ML estimates for materials that may not exist

With ML-DFT-r2SCAN, we obtain for potassium yttrium scandium selenide (K<sub>4</sub>Y<sub>3</sub>ScSe<sub>8</sub>) (space group No. 166) a r2SCAN E<sub>g</sub> w/o SOC of 2.09 eV.

Calculations on MnZnGa<sub>4</sub>Tc<sub>2</sub>O<sub>12</sub> (space group No. 6) with ML-r²SCAN+U yield a vibrational contribution to the free energy at 50 K of 69.4 meV atom⁻¹.

Calculations on BaSr2Eu4Mg2As4 (space group Cmmm) with ML-DFT-r2SCAN yield a ρ<sub>calc</sub> of 5.09 g/cm³.

With ML-r²SCAN+rVV10 shifted to the HSE06 gap, we obtain for C<sub>15</sub>H<sub>17</sub>Br<sub>2</sub>BaO<sub>2</sub> (space group No. 4) a n<sub>∞</sub> of 1.75.

With ML-DFT-r2SCAN, we obtain for Sc<sub>4</sub>Al<sub>4</sub>CoIr<sub>3</sub>Pt<sub>4</sub> (space group No. 129) an energy by which FM order is favored over the best competing order of -2 meV per magnetic atom.

With ML-r²SCAN+rVV10 shifted to the HSE06 gap, we obtain for C19H14N2 (space group P-1) a direct-transition absorption coefficient α(589 nm) of 0.0 per μm.

With ML-DFT-r2SCAN, we obtain for intermetallic Ag<sub>8</sub>In<sub>2</sub>Ga (space group No. 12) a density of electronic states at ε<sub>F</sub> of 0.265 per eV per atom.

Calculations on Tl<sub>2</sub>Sb<sub>3</sub>Se<sub>8</sub> (space group No. 12) with ML-DFT-r2SCAN yield a first (lowest) plasmon energy of 12.0 eV.

With ML-DFT-r2SCAN, we obtain for Zr2Mn2In6Fe11 (space group P-1) an interband ε<sub>2</sub> at 2 eV of 19.1.

Calculations on intermetallic Fe<sub>6</sub>RuRh (space group No. 65) with ML-DFT-r2SCAN yield a R<sub>min</sub> at the reflectivity dip of 52.5 %.

With ML-r²SCAN+U, we obtain for cobalt iron chromium oxide (CoFe<sub>3</sub>Cr<sub>8</sub>O<sub>16</sub>) (space group No. 115) a mean sound speed of 4.24 km/s.

Calculations on barium iridium nitride (Ba<sub>6</sub>IrN<sub>2</sub>) (space group No. 12) with ML-r²SCAN+rVV10 yield an interband ε<sub>2</sub> at 1.5 eV of 5.42.